Surrogate-model predictions

wurtzite GaN [P63mc], Sn on Ga's site next to interstitial N
functional: ML-predicted HSE06
remark: shallow levels aren't counted
ε(+1/0) referenced to the valence band edge: 1.79 eV

Hf0.5Zr0.5O2 in hafnia's polar orthorhombic form, with Hf and Zr in alternate (001) planes, Sr at a site normally held by Zr with substitutional Lu on the Zr site as its nearest neighbour
functional: ML-HSE06
remark: shallow levels aren't counted
0/-1 level, VBM-referenced: 0.87 eV

m-HfO2, B_Hf-Sr_Hf complex
functional: ML-predicted HSE06
binding energy for B_Hf(-1) + Sr_Hf(-2) → B_Hf–Sr_Hf(-3): 0.58 eV

rutile SnO2 [P42/mnm], S_O substitution beside Ca in place of one Sn atom
functional: estimated HSE06
binding energy of the complex formed via Ca_Sn(-2) + S_O(+2) → Ca_Sn–S_O(0): 2.3 eV

α-Al2O3, Ga_Al-Sr_Al pair
functional: ML-estimated HSE06
neutral complex dissociation energy: 0.15 eV

monoclinic Ga2O3, Cd_Ga-Sb_Ga complex
functional: estimated HSE06
pair binding energy (Cd_Ga(-1) + Sb_Ga(+2) → Cd_Ga–Sb_Ga(+1)): 0.9 eV

InP, vanadium interstitial migration, q=+1
functional: ML-predicted DFT (r2SCAN)
migration barrier: 1.04 eV

ZrO2 [P42/nmc], Ta atom at an interstitial site, q = +3, tetragonal
functional: surrogate HSE06
migration barrier: 2.28 eV

zinc-blende ZnTe, mobile interstitial Hf with charge 0
functional: ML-estimated r2SCAN
energy barrier for diffusion (excluding formation): 1.44 eV

GeO2 [P3121], Co_int^+1, α-quartz
functional: estimated r2SCAN
kinetic barrier to long-range diffusion: 0.31 eV

4H-SiC [P63mc], B_Si-Ba_Si pair
functional: ML-predicted HSE06
remark: shallow levels aren't counted
transition level below conduction band (-1/-2): 1.23 eV

WSe2 [P63/mmc], migration of interstitial Pd, bulk 2H, charge 0
functional: estimated r2SCAN
migration barrier: 1.08 eV

CaF2 [Fm-3m], complex of arsenic on the calcium site and a scandium atom occupying a calcium site
functional: ML-estimated HSE06
remark: shallow levels aren't counted
energy of the -3/-4 transition below the conduction band bottom: 0.36 eV

h-BN [P63/mmc], nearest-neighbour configuration of Ge substituting for B and interstitial Fe
functional: ML-HSE06
remark: shallow levels aren't counted
energy of the +2/+1 transition above the valence band top: 1.11 eV

zinc-blende ZnS, Cl-on-S substitution and a single Fe interstitial side by side
functional: surrogate HSE06
binding energy for Cl_S(+1) + Fe_i(+1) → Cl_S–Fe_i(+2): -0.47 eV

wurtzite AlN, Ni on Al's site next to S on N's site
functional: ML-estimated HSE06
remark: shallow levels aren't counted
transition level above valence band (+1/0): 0.89 eV

2H-MoS2, substitutional lanthanum on the molybdenum sublattice beside germanium on the molybdenum site
functional: ML-estimated HSE06
remark: shallow levels aren't counted
thermodynamic -2/-3 level above the valence band: 1.43 eV

InGaZnO4 [P2/m], nearest-neighbor pair of a Mg_Ga substitution and gallium at a zinc site, an ordered alloy
functional: ML-HSE06
fixed-charge binding energy for Ga_Zn(+1) + Mg_Ga(0) → Ga_Zn–Mg_Ga(+1): 0.06 eV

α-quartz SiO2, O_i defect paired with substitutional Y on the Si site at nearest-neighbour distance
functional: ML-HSE06
binding energy in the neutral charge state: 1.9 eV

alpha-SnO [P4/nmm], nearest-neighbor pair of Te replacing an O atom and substitutional Ga on the Sn sublattice
functional: surrogate HSE06
remark: shallow levels aren't counted
location of ε(+1/0) above the valence band edge: 0.22 eV

fluorite CeO2, Sc at a site normally held by Ce and the Sn_Ce substitutional defect side by side
functional: surrogate HSE06
remark: shallow levels aren't counted
transition level above valence band (+2/+1): 0.65 eV

diamond, +4 state of Hf_i
functional: ML-estimated r2SCAN
migration barrier: 2.96 eV

orthorhombic Si2N2O, Zn_Si substitutional defect immediately neighbouring the Sr_Si substitutional defect
functional: estimated HSE06
stabilization energy of the pair in Sr_Si(-1) + Zn_Si(-1) → Sr_Si–Zn_Si(-2): 0.54 eV

zircon, ZrSiO4, As on O's site next to interstitial Be
functional: ML-HSE06
remark: shallow levels aren't counted
+7/+5 level, VBM-referenced: 0.61 eV